Estimates for ideal, clean interfaces

Compound & Functional & Remark & Work of separation [J/m²] \\
\hline
ZnAl$_{2}$O$_{4}$(100) covered by FeNi$_{3}$(100) & ML-r²SCAN+rVV10 & this method failed a lab check: work of separation & 2.39 \\
PtIn$_{2}$(110) covered by ScPt$_{3}$(110) & ML-r²SCAN+rVV10 & - & 3.17 \\
Pnnm Pd2B(101) on P42/mnm TaO2(100) & ML-r²SCAN+rVV10 & - & 1.49 \\
CuSe$_{2}$(010) covered by NbTe$_{2}$(10$\bar{1}$) & ML-r²SCAN+rVV10 & - & 0.37 \\
interface between CuAu(101) and anatase-type TiO$_{2}$(101) & ML-r²SCAN+rVV10 & this method failed a lab check: a work of adhesion's change between two substrates & 0.65 \\
Cu$_{3}$PSe$_{4}$(110) covered by Ti$_{2}$AlC(0001) & ML-r²SCAN+rVV10 & this method failed a lab check: work of separation & 3.39 \\
Sc(0001) on V-ended SrVO3(001) (cubic perovskite structure) & ML-r²SCAN+rVV10 & this method has passed no lab check, and failed one on pairs that react & 3.62 \\
RbBr(100) covered by CaTe(100) & ML-r²SCAN+rVV10 & - & 0.2 \\
cubic ZrO$_{2}$(111) covered by PdCu$_{3}$(100) & ML-r²SCAN+rVV10 & this method failed a lab check: work of separation & 1.13 \\
BaSnO$_{3}$(110) covered by Y$_{3}$Ge$_{5}$(001) & ML-r²SCAN+rVV10 & this method failed a lab check: work of separation & 1.95 \\
LaZn$_{5}$(11$\bar{2}$1) covered by ErSb(100) & ML-r²SCAN+rVV10 & - & 1.51 \\
Cu$_{2}$CdSiTe$_{4}$(103) covered by Mg(0001) & ML-r²SCAN+rVV10 & this method failed a lab check: work of separation & 0.87 \\
ZnTiO$_{3}$(10$\bar{1}$4) covered by CuAlS$_{2}$(110) & ML-r²SCAN+rVV10 & - & 1.25 \\
SiO$_{2}$(101) [I$\bar{4}$2d] covered by GeF$_{2}$(101) & ML-r²SCAN+rVV10 & - & 2.13 \\
I4/mmm WSi2(110) on Fm-3m Co2FeAl(111) & ML-r²SCAN+rVV10 & - & 4.27 \\
C2/m Ta2Te3(20-1) on Cmcm Nb2B3(010) & ML-r²SCAN+rVV10 & - & 1.6 \\
Y$_{2}$C(0001) covered by NbGa$_{3}$(001) & ML-r²SCAN+rVV10 & - & 2.79 \\
FePt(101) covered by SrGa$_{4}$(101) & ML-r²SCAN+rVV10 & - & 2.91 \\
AgLaOS(001) covered by BiSe$_{2}$(100) & ML-r²SCAN+rVV10 & - & 0.99 \\
Na$_{2}$Te(110) covered by KNdS$_{2}$(10$\bar{1}$4) & ML-r²SCAN+rVV10 & - & 0.4 \\
GaSb(110) covered by ScB$_{2}$(10$\bar{1}$1) & ML-r²SCAN+rVV10 & this method failed a lab check: work of separation & 1.44 \\
PaAs(100) covered by Ag(100) & ML-r²SCAN+rVV10 & - & 1.79 \\
Ce(111) on Nb2O5(100) (B-type pentoxide structure) & ML-r²SCAN+rVV10 & this method failed a lab check: a work of adhesion's change between two substrates & 2.74 \\
YbIn(110) covered by CaTi$_{2}$O$_{4}$(001) & ML-r²SCAN+rVV10 & - & 1.58 \\
OsP$_{2}$(010) covered by FeCo(110) & ML-r²SCAN+rVV10 & this method failed a lab check: work of separation & 3.68 \\
tetragonal GeO$_{2}$(100) covered by SnF$_{4}$(001) & ML-r²SCAN+rVV10 & - & 0.17 \\
hexagonal Ti(0001)/rhombohedral RbLaS2(0001) junction & ML-r²SCAN+rVV10 & this method failed a lab check: work of separation & 0.28 \\
AgCoO$_{2}$(0001) covered by Cr(100) & ML-r²SCAN+rVV10 & this method failed a lab check: work of separation & 2.17 \\
Al$_{4}$CO$_{4}$(110) covered by CaCrO$_{4}$(110) & ML-r²SCAN+rVV10 & - & 1.14 \\
NbIr$_{3}$(110) covered by Cd(0001) & ML-r²SCAN+rVV10 & - & 3.2 \\
I4/mmm TiAl3(101) on Pnma P2O5(100) & ML-r²SCAN+rVV10 & this method failed a lab check: work of separation & 0.8 \\
Cmc21 K2S3(110) on P63mc ZnS(10-10) [4H polytype] & ML-r²SCAN+rVV10 & - & 0.41 \\